- R-3m KTbS2(0001) on Fd-3m Si(110): ML-r2SCAN+rVV10 (remark: this method failed a lab check) work of separation 0.33 J/m²
- CoGe(100)/InSb(100): ML-r2SCAN+rVV10 (remark: this method failed a lab check) work of separation 1.80 J/m²
- Zn2SnO4(001) [spinel (100)]/CuGaSe2(101): ML-r2SCAN+rVV10 (remark: this method failed a lab check) work of separation 0.89 J/m²
- Sr2Si(100)/Cs2S3(010): ML-r2SCAN+rVV10 (remark: this method failed a lab check) work of separation 0.71 J/m²
- Ni3Se2(10-11)/RuP2(101): ML-r2SCAN+rVV10 (remark: this method failed a lab check) work of separation 1.74 J/m²
- F-43m AlP(110) on I-42d AgGaS2(101): ML-r2SCAN+rVV10 (remark: this method failed a lab check) work of separation 0.90 J/m²
- YCuO2(10-10)/cubic ZrO2(111): ML-r2SCAN+rVV10 (remark: this method failed a lab check) work of separation 1.27 J/m²
- Fm-3m LuS(100) on Pm-3m LaMg(100): ML-r2SCAN+rVV10 (remark: this method failed a lab check) work of separation 1.20 J/m²